Estimated by a model fitted to DFT

MgSb₂O₆(001) [P4₂/mnm]/Cs₂S(100) [Pnma] stack; ML-estimated r2SCAN+rVV10; work of separation W_sep 0.8 J/m²
ThN(111) [Fm3̄m]/Cr₅B₃(112) [I4/mcm] stack; ML-estimated r2SCAN+rVV10; work of separation W_sep 4.29 J/m²
TaN-terminated tungsten carbide-structured TaN(101̄1)–Pb(111) interface; ML-estimated r2SCAN+rVV10 (remark: this method has passed no lab check, and failed one on pairs that react); work of separation W_sep 1.64 J/m²
Sn(100) [I4₁/amd]/SrNiF₆(112̄0) [R3̄m] stack; ML-estimated r2SCAN+rVV10 (remark: this method failed a lab check: work of separation); work of separation W_sep 1.5 J/m²
Ti₂GaN(0001) [P6₃/mmc]/Cu₂CdSnTe₄(001) [I4̄2m] stack; ML-estimated r2SCAN+rVV10 (remark: this method failed a lab check: work of separation); work of separation W_sep 2.77 J/m²
NiS(022̄1) [R3m]/AlInN₂(100) [Pmc2₁] [wurtzite (11-20)] stack; ML-estimated r2SCAN+rVV10 (remark: this method failed a lab check: work of separation); work of separation W_sep 1.28 J/m²
Dy(101̄1) [P6₃/mmc]/GaN(110) [F4̄3m] stack; ML-estimated r2SCAN+rVV10 (remark: this method failed a lab check: work of separation); work of separation W_sep 3.03 J/m²
TmAu(110) [Pm3̄m]/Mo₅Si₃(101) [I4/mcm] stack; ML-estimated r2SCAN+rVV10; work of separation W_sep 3.07 J/m²
Cu₁₅Si₄(110) [I4̄3d]/TaGe₂(101̄0) [P6₂22] stack; ML-estimated r2SCAN+rVV10; work of separation W_sep 3.1 J/m²
AuZn(111) [Pm3̄m]/PtO₂(010) [Pnnm] stack; ML-estimated r2SCAN+rVV10 (remark: this method failed a lab check: work of separation); work of separation W_sep 3.02 J/m²
P-6m2 WC(11-20) on I-42d CuGaSe2(103); ML-estimated r2SCAN+rVV10 (remark: this method failed a lab check: work of separation); work of separation W_sep 2.44 J/m²
BaHCl(001) [P4/nmm]/RuSe₂(100) [Pa3̄] stack; ML-estimated r2SCAN+rVV10; work of separation W_sep 0.64 J/m²
DyH₂(110) [Fm3̄m]/CaZnF₄(001) [I4₁/a] stack; ML-estimated r2SCAN+rVV10 (remark: this method failed a lab check: work of separation); work of separation W_sep 1.18 J/m²
CoPt(101) [P4/mmm]/BaWO₄(101) [I4₁/a] stack; ML-estimated r2SCAN+rVV10 (remark: this method failed a lab check: work of separation); work of separation W_sep 0.53 J/m²
MoC(101̄0) [P6̄m2]/V₃Sb(111) [Pm3̄n] stack; ML-estimated r2SCAN+rVV10; work of separation W_sep 4.67 J/m²
Si-terminated Mo₅Si₃(110)–Cu₃Au(111) interface; ML-estimated r2SCAN+rVV10 (remark: this method has passed no lab check, and failed one on pairs that react); work of separation W_sep 2.68 J/m²
Rb₃AuO(110) [Pm3̄m]/CuInS₂(110) [I4̄2d] stack; ML-estimated r2SCAN+rVV10; work of separation W_sep 0.9 J/m²
Ca₃BN₃(110) [P4/mmm]/Sb₂Te₂Se(0001) [R3̄m] stack; ML-estimated r2SCAN+rVV10; work of separation W_sep 0.47 J/m²
P63/mmc TiSe(10-10) on R-3c InF3(10-14); ML-estimated r2SCAN+rVV10 (remark: this method failed a lab check: work of separation); work of separation W_sep 1.46 J/m²
Mg(0001) [P6₃/mmc]/Ra(100) [Im3̄m] stack; ML-estimated r2SCAN+rVV10; work of separation W_sep 0.79 J/m²
Cu(111) on ZrO2(110) (polar orthorhombic hafnia structure); ML-estimated r2SCAN+rVV10 (remark: this method failed a lab check: a work of adhesion's change between two substrates); work of separation W_sep 1.29 J/m²
TiSi₂(010) [Cmcm]/BaSnF₆(101̄0) [R3̄] stack; ML-estimated r2SCAN+rVV10 (remark: this method failed a lab check: work of separation); work of separation W_sep 1.9 J/m²
Er(101̄0) [P6₃/mmc]/RbN₃(112) [I4/mcm] stack; ML-estimated r2SCAN+rVV10 (remark: this method failed a lab check: work of separation); work of separation W_sep 1.39 J/m²
GaAs(110) [F4̄3m]/PbF₂(110) [Fm3̄m] stack; ML-estimated r2SCAN+rVV10; work of separation W_sep 0.86 J/m²
YZn(111) [Pm3̄m]/GeO₂(101̄1) [P3₁21] stack; ML-estimated r2SCAN+rVV10 (remark: this method failed a lab check: work of separation); work of separation W_sep 3.14 J/m²
NiSi(001) [Pnma]/Mg₃Nb₆O₁₁(112̄0) [P3̄m1] stack; ML-estimated r2SCAN+rVV10 (remark: this method failed a lab check: work of separation); work of separation W_sep 1.72 J/m²
Sm₂O₂Se(011̄1) [P3̄m1]/AlGaN₂(010) [Pmc2₁] [wurtzite (10-10)] stack; ML-estimated r2SCAN+rVV10; work of separation W_sep 1.21 J/m²
NbN(101̄0) [P6̄m2]/Tm(0001) [P6₃/mmc] stack; ML-estimated r2SCAN+rVV10; work of separation W_sep 3.91 J/m²
I4/mmm TiAl3(001) on R-3m PtCoO2(0001); ML-estimated r2SCAN+rVV10; work of separation W_sep 6.58 J/m²
rutile-structured TiO₂(101)–Ru(0001) interface; ML-estimated r2SCAN+rVV10 (remark: this method failed a lab check: a work of adhesion's change between two substrates); work of separation W_sep 1.73 J/m²
P4mm PbTiO3(100) on I-42d CuInSe2(110); ML-estimated r2SCAN+rVV10; work of separation W_sep 0.71 J/m²
Ni₃N(101̄1) [P6₃22]/PbTiO₃(100) [P4mm] stack; ML-estimated r2SCAN+rVV10 (remark: this method failed a lab check: work of separation); work of separation W_sep 2.04 J/m²